At the ML-r2SCAN+rVV10 level, a tetragonal SmSF (001)/monoclinic TaTe2 (20-1) stack (remark: this method failed a lab check) shows a work of separation of 0.30 J/m². At the ML-r2SCAN+rVV10 level, a trigonal La2O2S (01-11)/orthorhombic InGaN2 (010) [wurtzite (10-10)] stack (remark: this method failed a lab check) shows a work of separation of 1.18 J/m².